Estimated by a model fitted to DFT

Formula	Space group	Case	Method	Result
aluminium nitride	-	arsenic-calcium pair (As_N–Ca_Al)	estimated DFT-HSE06	binding energy (positive if they attract) (As_N(+3) + Ca_Al(+1) + h⁺ → As_N–Ca_Al(+5)) 2.59 eV
gallium(III) antimonide	-	fluorine-sodium pair (F_Sb–Na_Ga)	estimated DFT-HSE06	binding energy (positive if they attract) (between neutral defects) 2.62 eV
3C-SiC	F-43m	In on Si's site next to Sb on C's site	ML-predicted DFT-HSE06	binding energy (positive if they attract) (In_Si(-1) + Sb_C(+1) → In_Si–Sb_C(0)) 0.31 eV
monoclinic HfO2	P21/c	Na on Hf's site next to a vacancy of O	ML-DFT-HSE06	binding energy (positive if they attract) (Na_Hf(-3) + v_O(+1) → Na_Hf–v_O(-2)) 1.46 eV
cadmium(II) telluride	-	indium-manganese pair (In_Cd–Mn_i)	estimated DFT-HSE06	binding energy (positive if they attract) (Fermi level at mid-gap) -0.19 eV
elemental silicon	-	vacancy-chromium pair (Vac_Si–Cr_i)	ML-predicted DFT-HSE06	binding energy (positive if they attract) (Fermi level at the conduction band's bottom) 2.68 eV
θ-aluminum(III) oxide	-	beryllium-tellurium pair (Be_Al–Te_O)	estimated DFT-HSE06	binding energy (positive if they attract) (Be_Al(+1) + Te_O(+3) → Be_Al–Te_O(+4)) 3.71 eV
BN	F-43m	Be on B's site next to Mn on B's site	ML-estimated DFT-HSE06	binding energy (positive if they attract) (Be_B(-1) + Mn_B(0) → Be_B–Mn_B(-1)) 0.19 eV